Crystal & Method & Remark & Static relative permittivity ε$_r$ \\
\hline
amorphous Si7Ge15Se30S48 & ML-r2SCAN & a learned potential made the glass & 5.81 \\
Ti$_{0.47}$Si$_{0.31}$Y$_{0.22}$O$_{1.89}$ glass & ML-r2SCAN & a learned potential made the glass & 15.4 \\
amorphous As78Sr22 oxide & ML-r2SCAN & a learned potential made the glass & 9.8 \\
amorphous Si59Mg34Co7 oxynitride with 18% N & ML-r2SCAN & a learned potential made the glass & 7.43 \\
B$_{0.68}$Ta$_{0.32}$O$_{1.82}$ glass & ML-r2SCAN & a learned potential made the glass & 8.1 \\
Ti$_{0.84}$Al$_{0.13}$B$_{0.03}$O$_{1.92}$ glass & ML-r2SCAN & a learned potential made the glass & 26.5 \\
Hf$_{0.7}$Si$_{0.18}$Ge$_{0.09}$B$_{0.03}$O$_{1.985}$ glass & ML-r2SCAN & a learned potential made the glass & 13.7 \\
HfZrAlO$_x$N$_y$ glass (Hf:Zr:Al = 68:17:15, O:N = 70:30) & ML-r2SCAN & a learned potential made the glass & 21.9 \\
Si$_{0.63}$Al$_{0.29}$Mg$_{0.08}$O$_{1.775}$ glass & ML-r2SCAN & a learned potential made the glass & 5.15 \\
amorphous Co90Sr6Si4 oxide & ML-r2SCAN & a learned potential made the glass & 13.1 \\
amorphous Nb68Ti27Si5 oxide & ML-r2SCAN & a learned potential made the glass & 24.1 \\
amorphous Ti50Ni22Al18Hf10 oxynitride with 34% N & ML-r2SCAN & a learned potential made the glass & 23.8 \\
amorphous Ge28Sn15S45Te12 & ML-r2SCAN & a learned potential made the glass & 21.0 \\
amorphous Mg80P10Sr10 oxide & ML-r2SCAN & a learned potential made the glass & 9.9 \\
Ti$_{0.65}$Ta$_{0.23}$Ba$_{0.08}$Nb$_{0.04}$O$_{2.055}$ glass & ML-r2SCAN & a learned potential made the glass & 25.8 \\
Mg$_{0.26}$Te$_{0.56}$S$_{0.18}$ glass & ML-r2SCAN & a learned potential made the glass & 21.6 \\
AlSiLaO$_x$N$_y$ glass (Al:Si:La = 58:27:15, O:N = 50:50) & ML-r2SCAN & a learned potential made the glass & 12.0 \\
SiSrO$_x$N$_y$ glass (Si:Sr = 94:6, O:N = 24:76) & ML-r2SCAN & a learned potential made the glass & 8.2 \\
HfSrO$_x$N$_y$ glass (Hf:Sr = 96:4, O:N = 63:37) & ML-r2SCAN & a learned potential made the glass & 23.0 \\
amorphous 57.1SnO$_{2}$–33ZrO$_{2}$–5.5In$_{2}$O$_{3}$–4.4Ga$_{2}$O$_{3}$ (mol%) & ML-r2SCAN & a learned potential made the glass & 16.4 \\
Ge$_{0.39}$Si$_{0.37}$Ba$_{0.24}$O$_{1.76}$ glass & ML-r2SCAN & a learned potential made the glass & 8.0 \\
Zr$_{0.7}$Ba$_{0.3}$O$_{1.7}$ glass & ML-r2SCAN & a learned potential made the glass & 19.3 \\
Ge$_{0.48}$Te$_{0.22}$Se$_{0.3}$ glass & ML-r2SCAN & a learned potential made the glass & 25.3 \\
La$_{0.65}$Si$_{0.2}$Hf$_{0.15}$O$_{1.675}$ glass & ML-r2SCAN & a learned potential made the glass & 20.3 \\
amorphous Sn65S35 oxide & ML-r2SCAN & a learned potential made the glass & 10.7 \\
amorphous Al71Si29 oxynitride with 16% N & ML-r2SCAN & a learned potential made the glass & 7.8 \\
amorphous In67Ge22Sn11 oxide & ML-r2SCAN & a learned potential made the glass & 14.4 \\
amorphous Ta71Ni24Si5 oxide & ML-r2SCAN & a learned potential made the glass & 16.6 \\
a-Nb$_{0.62}$Hf$_{0.38}$O$_{0.924}$N$_{0.924}$ & ML-r2SCAN & a learned potential made the glass & 28.9 \\
amorphous Hf41Zn32Ga27 oxide & ML-r2SCAN & a learned potential made the glass & 15.5 \\
amorphous B60Si24Ti16 oxide & ML-r2SCAN & a learned potential made the glass & 4.88 \\
Zr$_{0.38}$Hf$_{0.29}$Nb$_{0.23}$Si$_{0.1}$O$_{2.115}$ glass & ML-r2SCAN & a learned potential made the glass & 19.2 \\